# Machine-learning estimates (not calculations)

Compound, Space group, Case, Theory, Remark, Result
orthorhombic PbCu3, #59, (012) slab, ML-DFT-r2SCAN, -, work function Φ 4.24 eV
"AlGaSb (Al fraction 0.6875)/AlAsP (P fraction 0.1875) heterojunction, pseudomorphic on GaSb(001)", -, -, ML-HSE06 with spin–orbit coupling, this method failed a lab check, valence band lineup (Al0.6875Ga0.3125Sb measured from AlAs0.8125P0.1875) 0.57 eV
"AgTaO3/PbSn0.25Ti0.75O3 heterojunction, pseudomorphic on NaSbO3(001)", -, -, an ML model of a dielectric-dependent hybrid with spin–orbit coupling, this method failed a lab check, conduction band lineup (PbSn0.25Ti0.75O3 measured from AgTaO3) -0.28 eV
orthorhombic Mo2HoKO8, #60, -, ML-DFT-HSE06, -, high-frequency relative permittivity 3.20